amorphous BAlON (27.7 at.% B, 17.7 at.% Al, 27.9 at.% O and 26.8 at.% N) was studied in ML-r2SCAN+rVV10 (remark: a learned potential made the glass), where its formation energy equals -1.89 eV atom⁻¹.
ordered Rb0.5K0.5Si3As3 (space group Pm) was studied in ML-r2SCAN+rVV10, where its predicted band-gap energy equals 1.31 eV.
Within an ML model of a learned potential, amorphous S-Ge-Sb-Te (38 at.% Ge, 15 at.% Sb and 7 at.% Te, balance S) is found to have a density of 4.17 g/cm³.
Na2HoWO4(AsO4) (space group Ibca) was studied in ML-r2SCAN, where its electron band mass equals 1.56 m_0.
Within ML-r2SCAN, In6Ga2GeSeS9 (space group P-1) is found to have a heat of formation of -0.67 eV atom⁻¹.
Within ML-r2SCAN+rVV10 with HSE06 band edges, a substitutional nitrogen impurity at the sulfur site (NS) in P2TeS6 (space group R3) (remark: further charges may be stable) is found to have a (0/−1) charge transition level above the VBM of 0.36 eV.
Antisite carbon on the nitrogen sublattice (CN) in C13H10BrNO (space group P21) (in the growth limit that most favours this defect) was studied in ML-r2SCAN with HSE06 band edges (remark: further charges may be stable), where its formation energy with the Fermi level at midgap equals 1.00 eV.
Within ML-r2SCAN with HSE06 band edges, a substitutional carbon impurity at the germanium site (CGe) in ordered Ge0.3125Si0.6875 (space group P1) (remark: further charges may be stable) is found to have a (0/−1) charge transition level above the VBM of 1.06 eV.
Sc2La3Sb3 (space group P63/mcm) was studied in ML-r2SCAN+rVV10, where its plasma energy equals 2.21 eV.
ordered Dy4Si1.5Sn1.5O12 (space group C2/m) was studied in ML-r2SCAN (remark: without LO-TO splitting), where its maximum zone-center phonon frequency (no LO-TO splitting) equals 1001 cm⁻¹.
Within ML-r2SCAN+rVV10 with HSE06 band edges, a film of tetragonal MnO2(110) on orthorhombic ZrGeTe4(010) is found to have a ΔEv (MnO2 relative to ZrGeTe4) of -1.62 eV.
Within an ML model of the study of adsorption in HSE06+D4 (starting from r2SCAN+rVV10's structures), Na3UGe2Te6 (100) (space group C2/m) is found to have a HSE06-D4 adsorption energy of CO of -0.31 eV.
In2Sn (space group P63/mmc) was studied in ML-r2SCAN, where its predicted band-gap energy equals 0.00 eV.
Rb2Ge2MoS5 (space group P21) was studied in ML-r2SCAN+rVV10, where its heat of formation equals -0.87 eV atom⁻¹.
Ca4GdS(BS3)3 (space group Cm) was studied in ML-HSE06, where its electronic part of the relative permittivity (εel) equals 4.55.
Within ML-r2SCAN with hybrid band edges, amorphous Zn0.9Al0.1O1.05 in contact with GaN (remark: a learned potential made the glass; this method failed a lab check) is found to have a ΔEc (Zn0.9Al0.1O1.05 relative to GaN) of -0.39 eV.